Calculated results with some random noise added

## monoclinic HfO2 (P21/c), N at the O position neighboring Lu at the Hf position
approximate DFT-HSE06 results
remark: the host may rearrange around Lu_Hf–N_O(+1)
(+1/-2) charge transition level above the VBM: 2.61 eV